Learned estimates of DFT results for possibly hypothetical materials (not calculations):

MnAl7Nb8O31F in Cm / ML-r²SCAN / E_f: -3.0 eV atom⁻¹
orthorhombic MgSi2Se5 in C222_1 / ML-r2SCAN+rVV10, without spin-orbit coupling, over all directions / me*: 0.6 m₀
tetragonal Ca2Rh5InAs2 in P4/mbm / ML-r²SCAN / estimated E_gap: 0.0 eV
Ru(0001) contact to monolayer SnSe2 / ML-r2SCAN+rVV10 with HSE06 band edges (remark: this method failed a lab check) / Schottky barrier height for electrons: 0.3 eV